Learned estimates of DFT results for possibly hypothetical materials

ML-DFT (r2SCAN) run on Sr2Au2Be (Immm) finished: formation enthalpy = -0.5 eV/atom
ML-DFT (r2SCAN) run on Ti2CN4 (Imma) finished: formation enthalpy = -1.0 eV/atom